Properties predicted by machine learning for possibly hypothetical materials.

We ran ML-DFT (r2SCAN) on La2CuInSe5 in P21 and found that its r2SCAN electronic dielectric constant is 9.
We ran ML-DFT (r2SCAN) on KBaO2N5 in Cc and found that its r2SCAN electronic dielectric constant is 2.7.
We ran ML-hybrid DFT (HSE06) on K2Ti2O5 in No. 12 and found that its electronic contribution to the dielectric constant is 3.2.
We ran ML-DFT (r2SCAN) on ZnScInSe4 in No. 74 and found that its r2SCAN electronic dielectric constant is 8.
When InBiO3 in No. 2 is calculated with ML-HSE06, on the structure from r2SCAN, the HSE06 electronic dielectric constant is 4.8.
We ran ML-hybrid DFT (HSE06) on NdOCl in No. 4 and found that its electronic contribution to the dielectric constant is 3.7.
We ran ML-DFT (r2SCAN) on ZnSiTeO6 in No. 2 and found that its r2SCAN electronic dielectric constant is 3.5.
When KGaSi3O8 feldspar in No. 2 is calculated with ML-r2SCAN+U and HSE06, the electronic contribution to the dielectric constant is 2.3.
We ran ML-HSE06, on the structure from r2SCAN+U on Ge2Nb4O11S in No. 7 and found that its electronic contribution to the dielectric constant is 5.8.
When BaTi3(PO4)3 in No. 74 is calculated with ML-hybrid DFT (HSE06), the electronic contribution to the dielectric constant is 3.5.
We ran ML-r2SCAN+U and HSE06 on K2CaPbF6 in P21/c and found that its electronic contribution to the dielectric constant is 2.2.
When Rb3LaTa2TcO11 in No. 35 is calculated with ML-DFT (r2SCAN), the electronic contribution to the dielectric constant is 5.4.
We ran ML-DFT (r2SCAN) on SrLa2(Te3O8)(TeO3)2 in No. 15 and found that its electronic contribution to the dielectric constant is 4.0.
We ran ML-DFT (r2SCAN) on La3Si6P11 in No. 100 and found that its r2SCAN electronic dielectric constant is 11.
When BaCoZr2O6 in C2/c is calculated with ML-hybrid DFT (HSE06), the electronic contribution to the dielectric constant is 3.9.
When CoSn2F6 in No. 15 is calculated with ML-hybrid DFT (HSE06), the electronic contribution to the dielectric constant is 2.9.